formula  functional  remark  energy of formation ΔE_f [eV atom⁻¹]
amorphous SiO2-TiO2-CaO (molar ratio 47:36:17)  ML-r2SCAN+rVV10  a learned potential made the glass  -3.16
amorphous W0.61Sc0.39O1.42N0.67  ML-r2SCAN+rVV10  a learned potential made the glass  -2.25
amorphous Te65Sb22Ge13  ML-r2SCAN+rVV10  a learned potential made the glass  0.03
amorphous SnO2-GeO2-Ga2O3-ZnO (molar ratio 66.3:21.1:5.3:7.4)  ML-r2SCAN+rVV10  a learned potential made the glass  -1.73